- IrPt$_9$Zr$_2$ (P4/mmm): ML-DFT (r2SCAN) 400–700 nm absorption cross section per volume of a sphere in water in the small-particle limit 8.97 μm²/μm³
- AuRhNiSc (Pmmm): ML-DFT (r2SCAN) 400–700 nm absorption cross section per volume of a sphere in water in the small-particle limit 8.97 μm²/μm³
- Ca2Ga2Al (C2/m): ML-DFT (r2SCAN) 400–700 nm absorption cross section per volume of a sphere in water in the small-particle limit 15.0 μm²/μm³
- PtNi$_2$V (I4/mmm): ML-DFT (r2SCAN) 400–700 nm absorption cross section per volume of a sphere in water in the small-particle limit 7.21 μm²/μm³
- TmSiIn (P$\bar{6}$2m): ML-DFT (r2SCAN) 400–700 nm absorption cross section per volume of a sphere in water in the small-particle limit 11.1 μm²/μm³
- YbGa4 (Imma): ML-DFT (r2SCAN) 400–700 nm absorption cross section per volume of a sphere in water in the small-particle limit 8.53 μm²/μm³
- Zn$_9$Ni$_2$Ca$_3$ (Immm): ML-DFT (r2SCAN) 400–700 nm absorption cross section per volume of a sphere in water in the small-particle limit 20.5 μm²/μm³
- Ga$_2$Ti$_3$Y$_2$ (Cmmm): ML-DFT (r2SCAN) 400–700 nm absorption cross section per volume of a sphere in water in the small-particle limit 16.1 μm²/μm³
- InCaPd (R$\bar{3}$m): ML-DFT (r2SCAN) 400–700 nm absorption cross section per volume of a sphere in water in the small-particle limit 32.2 μm²/μm³
- VTiBi (C2/m): ML-DFT (r2SCAN) 400–700 nm absorption cross section per volume of a sphere in water in the small-particle limit 10.1 μm²/μm³
- Hf$_2$SrSe$_4$ (Cmcm): ML-DFT (r2SCAN) 400–700 nm absorption cross section per volume of a sphere in water in the small-particle limit 8.66 μm²/μm³
- MnNb$_6$Ta (Amm2): ML-DFT (r2SCAN) 400–700 nm absorption cross section per volume of a sphere in water in the small-particle limit 13.0 μm²/μm³